{"compound": "crystalline Sc3Zr–a-HfSiO4 interface, with 7 interfacial O atoms per nm²", "method": "ML-r²SCAN", "remark": "a learned potential made the glass; this method failed a lab check", "EWF [eV]": 3.65}
{"compound": "amorphous Zr61Lu16Y16Ge7 oxide", "method": "ML-r2SCAN+rVV10", "remark": "a learned potential made the glass", "mass per unit volume [g/cc]": 5.99}
{"compound": "Bi2Sr2Ba2Se7", "space_group": "Cm", "method": "ML-r2SCAN+rVV10", "ΔHf [eV per atom]": -1.64}
{"compound": "cerium(III) oxide", "space_group": "Pnma", "method": "ML-r²SCAN", "ΔHf [eV per atom]": -3.66}